Approximate values from a learned model for real and hypothetical materials (not simulated directly).

We ran ML-r2SCAN on tetragonal ScMn₃Al₅Rh₂ (space group P4mm) and found that its heat of formation is -0.59 eV atom⁻¹.
When monoclinic La₄RhBr₅ (space group C2/m) is calculated with ML-r2SCAN+rVV10, the heat of formation is -1.75 eV atom⁻¹.
We ran ML-r2SCAN+U on triclinic Mn₅Sb(PO₄)₆ (space group P1) and found that its heat of formation is -2.29 eV atom⁻¹.
We ran ML-r2SCAN on orthorhombic Ta₁₄Ti₂Nb₄RuRh (space group Cmm2) and found that its heat of formation is -0.12 eV atom⁻¹.
When PdTiS2 (space group R-3m) is calculated with ML-r2SCAN+rVV10, the heat of formation is -1.06 eV atom⁻¹.
We ran ML-r2SCAN on trigonal Zr₅BiP₆Pt₅ (space group P3) and found that its heat of formation is -1.11 eV atom⁻¹.
When rhombohedral ZrTiCN (space group R3m) is calculated with ML-r2SCAN, the heat of formation is -1.47 eV atom⁻¹.
We ran ML-r2SCAN on tetragonal Au₁₅ZnBi₄ (space group P4/mmm) and found that its heat of formation is 0.05 eV atom⁻¹.
When orthorhombic ordered UGe₁.₅Si₁.₅ (space group Pmmm) is calculated with ML-r2SCAN, the heat of formation is -0.28 eV atom⁻¹.
When Rb3Y9BiIrS14 (space group P31m) is calculated with ML-r2SCAN, the heat of formation is -2.06 eV atom⁻¹.
We ran ML-r2SCAN on orthorhombic Y₂Ni₄Sn₃Ge₅ (space group Fmm2) and found that its heat of formation is -0.40 eV atom⁻¹.
When monoclinic YCaTl (space group Pm) is calculated with ML-PBEsol, the heat of formation is -0.41 eV atom⁻¹.